Machine-learning estimates for possibly hypothetical materials

We ran ML-DFT-r2SCAN on Y5CoAs4 (space group P4/mmm) and found that its hydrostatic bulk modulus is 80 GPa.